Q: What does ML-r2SCAN+rVV10 give for Ag1 Ge1 In1 Se4 [I-4] (remark: without LO-TO splitting)?
A: The maximum zone-center phonon frequency (no LO-TO splitting) is 270 1/cm.

Task: estimate the ML-DFT (r2SCAN) result for Be3 N2 O1 Zn1 [P4/mmm] (remark: without LO-TO splitting).
Answer: maximum zone-center phonon frequency (no LO-TO splitting) 937 1/cm